Q: What does ML-DFT (r2SCAN) give for cubic Cu13Ge3O16W (space group P-43n, No. 218)?
A: The formation energy is -0.97 eV per atom.